Machine-learning estimates for known or invented materials:

[ML-r2SCAN+U] ScTi2Cd2Sn4O15 in P21: effective mass of electrons = 0.46 m_e
[ML-r2SCAN+D3] Sb5Se77Si18 glass (remark: a learned potential made the glass): per-atom formation energy = -0.21 eV atom⁻¹
[ML-r2SCAN+rVV10 with HSE06 band edges] monolayer α-In2Se3 (tetrahedral In down) on PtTe2 (remark: this method failed a lab check): n-type barrier height = 0.39 eV
[ML-r2SCAN meta-GGA] La3(ZrO3)4F in P-1: effective mass of electrons = 1.94 m_e
[ML-HSE06 hybrid DFT] SnTa9O25 in P-1: predicted band gap = 0.18 eV
[ML-r2SCAN meta-GGA] Mg2WTeO8 in P2: clamped-ion permittivity ε∞ computed with the r2SCAN functional = 3.88
[ML-r2SCAN+rVV10 with HSE06 band edges] K(110) on GaPO4(01−12) (berlinite structure): n-type barrier height = 1.63 eV
[ML-r2SCANh] Au47RhSe24 in Amm2: predicted band gap = 1.21 eV
[ML-r2SCAN with HSE06 band edges] Cu2InAlS4 in I-42m, O_S, in the growth that favours it most (remark: further charges may be stable): defect formation enthalpy with the Fermi energy at midgap = 1.63 eV
[ML-r2SCAN meta-GGA] Cu9TeW2O15 in C2/c: effective mass (holes) = 8.3 m_e
[ML-r2SCAN+rVV10] Ba2TiO4(001) (P21/c) covered by HfO2(010) (Pbca) (remark: this method failed a lab check): ideal work of separation = 1.39 J/m²
[an ML model of a learned potential] amorphous Al43Sb43Ta14 oxynitride with 5% N: density (d) = 4.72 g/cm³